Properties predicted by machine learning for known or invented materials:

[ML-HSE06 + spin-orbit coupling] In0.5Al0.125Ga0.375As/CdS0.4375Se0.1875Te0.375 interface (substrate: In0.277Al0.723As(110)) (remark: this method failed a lab check): conduction-band offset (CdS0.4375Se0.1875Te0.375 minus In0.5Al0.125Ga0.375As) = 0.0 eV
[ML-HSE06 + spin-orbit coupling] GaP/In0.4375Al0.25Ga0.3125P interface (substrate: AlAs0.875P0.125(001)) (remark: this method failed a lab check): conduction-band offset (In0.4375Al0.25Ga0.3125P minus GaP) = 0.2 eV
[ML-HSE06 + spin-orbit coupling] In0.375Al0.1875Ga0.4375As/Zn0.5Mg0.5Se0.8125Te0.1875 interface (substrate: InP(001)) (remark: this method failed a lab check): conduction-band offset (Zn0.5Mg0.5Se0.8125Te0.1875 minus In0.375Al0.1875Ga0.4375As) = 0.6 eV
[ML-HSE06 + spin-orbit coupling] ZnSe/In0.5Al0.375Ga0.125P on GaAs(110) (remark: this method failed a lab check): conduction-band offset (In0.5Al0.375Ga0.125P minus ZnSe) = 0.2 eV
[ML-HSE06 + spin-orbit coupling] SiGe (Ge content 87.5%)/Si0.375Ge0.59375Sn0.03125 interface (substrate: Ge(001)) (remark: this method failed a lab check): conduction-band offset (Si0.375Ge0.59375Sn0.03125 minus Si0.125Ge0.875) = -0.2 eV
[ML-HSE06 + spin-orbit coupling] MgSSe (Se content 62.5%)/AlAsP (P content 43.75%) interface (substrate: Si(001)) (remark: this method failed a lab check): conduction-band offset (AlAs0.5625P0.4375 minus MgS0.375Se0.625) = -0.2 eV
[ML-HSE06 + spin-orbit coupling] In0.375Al0.125Ga0.5P/HgMgS (Hg content 12.5%) interface (substrate: In0.3125Ga0.6875As(001)) (remark: this method failed a lab check): conduction-band offset (Hg0.125Mg0.875S minus In0.375Al0.125Ga0.5P) = -0.1 eV
[ML-HSE06 + spin-orbit coupling] In0.0625Al0.6875Ga0.25Sb/In0.6875Al0.3125As0.125P0.875 interface (substrate: InP0.75Sb0.25(001)) (remark: this method failed a lab check): conduction-band offset (In0.6875Al0.3125As0.125P0.875 minus In0.0625Al0.6875Ga0.25Sb) = -0.6 eV